In place of calculations or measurements, all entries below give a machine-learned model's estimate of what the named method would yield. Some random noise has been added.

[ML-r2SCAN] The best-site segregation energy (interface minus semiconductor interior) for an interface between PtGa2 and Ge(111) containing an interstitial vanadium atom (remark: an idealized interface) is -3.4 eV.
The short answer is that the ML-r2SCAN segregation energy (final minus initial energy as the dopant leaves the semiconductor interior for the best interface site) for the Na_i defect at the boundary between Ge(110) and a film of V3Ge (relaxed from COD 1538974) (remark: an idealized interface) is -1.55 eV.
For Zn substituting for Si at the interface that SiGe(001) forms with Na (remark: an idealized interface), ML-r2SCAN gives the segregation energy (best interface site versus semiconductor bulk, negative values favour pile-up) as about -0.28 eV.
We consider P at a site normally held by Si at the interface between Rh2Sn and Si(111) (remark: an idealized interface), for which the ML-r2SCAN interface segregation energy (referenced to the dopant inside the semiconductor, negative if the best interface site attracts it) is -0.7 eV.
Applied to the Sc interstitial located at the Ge(001)/Mo boundary (remark: an idealized interface), ML-r2SCAN gives the segregation energy as -1.9 eV.
Density functional theory with ML-r2SCAN puts the energy of segregation (dopant at the optimal interface site minus dopant in the semiconductor) for an extra Au atom between lattice sites at the interface of Ge(111) with an overlayer of Sr (remark: an idealized interface) at -3.2 eV.
Here the best-site segregation energy (interface minus semiconductor interior) for one Se atom in place of a host Si atom at the Cr3Ge/SiGe(001) interface (remark: an idealized interface) is given by ML-r2SCAN as -2.0 eV.
Next is Al at an interstitial site at an interface site in the ErBi/Si(110) stack (remark: an idealized interface), where ML-r2SCAN puts the segregation energy per dopant atom at -3.27 eV.
For one F atom in an interstitial position at the junction of TiAl3 and Si(111) (remark: an idealized interface), ML-r2SCAN gives the segregation energy (negative when the best interface site is more stable than a site inside the semiconductor) as about -1.9 eV.
For Sn occupying one Si site at the interface between CoSi and Si(110) (remark: an idealized interface), we find the ML-r2SCAN segregation energy (dopant energy at the best interface site minus that inside the semiconductor) to be about -0.7 eV.
The bulk-to-interface transfer energy (dopant energy at the best interface site minus that in the semiconductor) for the Hf4CuSi4/Si(001) heterointerface hosting a single Cr interstitial (remark: an idealized interface), according to ML-r2SCAN, is -2.5 eV.
Based on ML-r2SCAN, the dopant segregation energy (best interface site relative to the semiconductor interior, negative if the interface is preferred) for an extra Ag atom between lattice sites at the interface of Si(001) with an overlayer of Er (remark: an idealized interface) is estimated at -3.3 eV.
We consider the PdGe (MnP type)/Si(111) heterointerface hosting an interstitial Pd atom (remark: an idealized interface), for which the ML-r2SCAN dopant segregation energy is -1.5 eV.
Next is one Hf atom in an interstitial position at the Ge(110) face beneath a layer of NbIr3 (remark: an idealized interface), where ML-r2SCAN puts the best-site segregation energy at -3.70 eV.
The short answer is that the ML-r2SCAN interfacial dopant segregation energy for As occupying one Si site where Os meets Si(110) (remark: an idealized interface) is -0.67 eV.
This section concerns the TaC/Ge(110) interface with the Al interstitial (remark: an idealized interface), whose segregation energy per dopant atom in ML-r2SCAN is -2.64 eV.
Here the dopant segregation energy (best interface site relative to the semiconductor interior, negative if the interface is preferred) for an interface between Mo3Si and Ge(111) containing an extra S atom between lattice sites (remark: an idealized interface) is given by ML-r2SCAN as -1.8 eV.
Note on the Lu/Si(111) heterointerface hosting substitutional S on the Si site (remark: an idealized interface): dopant segregation energy (best interface site relative to the semiconductor interior, negative if the interface is preferred) with ML-r2SCAN is about -3.70 eV.
